ML-r²SCAN gives Ag5Al7 (Amm2) a vF,rms of 9.3 ×10⁵ m/s.